ML-r2SCAN gives Al9Ni2Pt3 (C2/c, monoclinic) an E_form of -0.84 eV/atom. ML-r2SCAN gives Hf24In5Pd15Ti16 (P4/mmm, tetragonal) an E_form of -0.42 eV/atom. ML-r2SCAN gives Au8CoRh2 (Immm, orthorhombic) an E_form of 0.10 eV/atom. ML-r²SCAN+rVV10 gives As3CoCuMgO2 (C2/m, monoclinic) an E_form of -0.96 eV/atom. ML-HSE06 gives Cu9V8Zn3 (P222, orthorhombic) an E_form of -0.03 eV/atom. ML-r2SCAN predicts that N2Pt2Zr3 (R-3m, rhombohedral) has an E_form of -1.43 eV/atom. ML-r2SCAN predicts that HoSc3Se (Pmmn, orthorhombic) has an E_form of -0.70 eV/atom. ML-r2SCAN gives CoGa2Zr3 (P4/mmm, tetragonal) an E_form of -0.47 eV/atom. ML-r2SCAN predicts that CFe2MnZr (Cmcm, orthorhombic) has an E_form of -0.19 eV/atom. ML-r2SCAN gives MgHgIn (P-62m) an E_form of -0.11 eV/atom. ML-r2SCAN predicts that MgP2N4 (Cc) has an E_form of -0.81 eV/atom. ML-r2SCAN gives Mg2Sc3N5 (I4/mmm) an E_form of -1.52 eV/atom. ML-r²SCAN+rVV10 predicts that Na5InS4 (P21/m) has an E_form of -1.21 eV/atom. ML-r²SCAN+U gives LaCrSeO6 (Cmm2) an E_form of -2.17 eV/atom. ML-r²SCAN+rVV10 gives Mn2MoZr (R-3m, rhombohedral) an E_form of 0.00 eV/atom. ML-r2SCAN gives AcBi2AuO6 (P2/m) an E_form of -1.61 eV/atom.